compound; space group; system; functional; remark; result
AlCu8Zn3; P3m1; -; ML-DFT-r2SCAN; -; estimated energy gap 0.0 eV
CoHfGe; F-43m; -; ML-DFT-PBEsol; -; compression modulus 159 GPa
interface between Pt(001) and SrF2(111); -; -; ML-r2SCAN+rVV10 with HSE06 band edges; -; Schottky barrier height for electrons 4.6 eV
amorphous Hf1O1.45N0.36 on monolayer MoTe2; -; -; ML-r2SCAN with hybrid band edges; "a learned potential made the glass; this method failed a lab check"; electron injection barrier 1.6 eV
TaSbO4; Pnna; -; ML-DD-r2SCANH with spin-orbit coupling; -; estimated energy gap 4.6 eV
indium in copper at 900 K; -; -; ML-DFT-r2SCAN; -; Gibbs free energy of grain boundary segregation -0.5 eV
NaTl2GdI6; I4/m; -; ML-DFT-HSE06; -; estimated energy gap 3.6 eV
CaMgO2; P4/mmm; (103) surface; ML-r2SCAN+D4; -; ionization potential 4.2 eV
ZrLu2CaSeS5; P1; -; ML-DFT-r2SCAN; -; high-frequency dielectric constant ε∞ (r2SCAN) 6.1
Ca2MnGaS5; Cmc21; interstitial H, in the growth that favours it most; ML-r2SCAN with HSE06 band edges; further charges may be stable; formation energy for EF in the middle of the band gap 0.8 eV
Y3Sm3As2Se; C2/m; -; ML-DFT-r2SCAN; -; ΔEf -1.2 eV atom⁻¹
BiCa3N; Pm-3m; native Ca interstitial; ML-r2SCAN with HSE06 band edges; further charges may be stable; trap level Et − Ev (+/0) 1.0 eV
bilayer NbTe2I2; -; -; ML-r2SCAN+rVV10; this method failed a lab check; separation energy per unit area 0.24 J/m²
InP0.0625As0.9375/Al0.6875Ga0.3125As0.6875Sb0.3125 heterojunction on InP(001); -; -; ML-HSE06 with spin–orbit coupling; this method failed a lab check; ΔEv (InAs0.9375P0.0625 relative to Al0.6875Ga0.3125As0.6875Sb0.3125) 0.1 eV
Au9IrBiZn2Y2; R-3m; -; ML-DFT-r2SCAN; -; plasma frequency 3.9 eV
Pb0.5Sr0.5SnO3/PbTiO3 heterojunction on LaScO3(001); -; -; an ML model of a dielectric-dependent hybrid with spin–orbit coupling; this method failed a lab check; ΔEv (Sr0.5Pb0.5SnO3 relative to PbTiO3) -0.6 eV